Estimated by a model fitted to DFT

| Crystal | Space group | Case | Functional | Result |
|---|---|---|---|---|
| zinc-blende BAs | - | Cr interstitial, q = +1 | ML-estimated HSE06 | migration barrier 1.91 eV |
| wurtzite BeO | - | Ba_int in the +2 charge state | ML-predicted r2SCAN | migration enthalpy 1.69 eV |
| tetragonal ZrO2 | - | Sn interstitial [0] | ML-estimated r2SCAN | migration barrier 1.26 eV |
| La2O3 | P-3m1 | Se_O-V_O pair [+2], hexagonal | estimated HSE06 | migration barrier 1.12 eV |